About these data: all values are estimated by a machine-learned model of the named method and are neither calculated nor measured. Some random noise has been added.

Density functional theory with estimated hybrid DFT (HSE06) puts the binding energy (positive if they attract) (between neutral defects) for a defect pair of cadmium replacing beryllium and tungsten replacing beryllium in wurtzite BeO at about 0.82 eV.
At the estimated hybrid DFT (HSE06) level, the complex binding energy for neutral defects (positive means attraction) for a pair made of ruthenium incorporated on the silicon sublattice and gallium incorporated on the silicon sublattice in zincblende Si$_{0.5}$Ge$_{0.5}$ (an ordered alloy) is 0.2 eV.
The table lists the estimated hybrid DFT (HSE06) Eb (positive means attraction) for neutral defects for a phosphorus dopant on an oxygen site next to a tellurium dopant on an oxygen site (P(O)–Te(O)) in rutile (TiO2) as about 0.4 eV.
Estimated r²SCAN+rVV10 relaxed separation energy per unit area for HfO₂(-111) (baddeleyite structure) coated with Au(111), with 2.3 S atoms per square nanometre at the boundary (remark: this method failed a lab check: a work of adhesion's change between two substrates): about 0.78 J m-2.
When RuAl(110) bonded to ZrO₂(111) (baddeleyite structure) with an amount of N equivalent to 0.62 ML in between (remark: not checked against measurements) is treated with estimated DFT (r2SCAN), the separation energy per unit area (after relaxation, impurity kept on the side that minimizes the energy) is about 0.5 J m-2.
Result for Cd on Si's site next to interstitial H in zinc-blende SiGe (F-43m, an ordered alloy), estimated hybrid DFT (HSE06) level, binding energy (neutral defects, positive if bound): 1.78 eV.
The estimated hybrid DFT (HSE06) data give the binding energy of the complex (positive means attraction) for neutral pair from neutral constituents for the Cu–Hf complex (Cu_{i}–Hf_{i}) in germanium as 0.55 eV.
The short answer is that the estimated r²SCAN+rVV10 film-substrate work of separation (including relaxation, with the impurity remaining on the surface where it is more stable) for the CuZn(110)/Ni₂Si(210) (Co2Si structure) stack with Si at 7.3 atoms per nm² between the layers (remark: this method has passed no lab check, and failed one on pairs that react) is about 2.17 J m-2.
System: In at a site normally held by Si placed at the BeCu (relaxed from COD 9008807)-on-SiGe(001) interface (remark: an idealized interface); functional: estimated DFT (r2SCAN); bulk-to-interface transfer energy (dopant energy at the best interface site minus that in the semiconductor): about -0.3 eV.
Result for a nearest-neighbor Co_Ge–Crᵢ pair in zinc-blende Si₀.₅Ge₀.₅ (F-43m, an ordered alloy), estimated hybrid DFT (HSE06) level, binding energy (positive if they attract) (between neutral defects): about 2.05 eV.
We report the estimated hybrid DFT (HSE06) binding energy E$_{b}$ (neutral pair from neutral constituents, > 0 is attractive) for Ga on Al's site next to interstitial vanadium in wurtzite AlN (P63mc) as about 1.1 eV.
Estimated hybrid DFT (HSE06) | the (Re(Si) + Co(i)) complex in zinc-blende Si0.5Ge0.5 (F-43m, ordered alloy) | binding energy (positive if they attract) (between neutral defects) | 2.0 eV
Property: pair binding energy for neutral defects (energy cost of separating the pair); system: the nickel–vacancy complex (Ni_{i}–V_{Zr}) in monoclinic ZrO2; estimated hybrid DFT (HSE06) value: 7.4 eV.
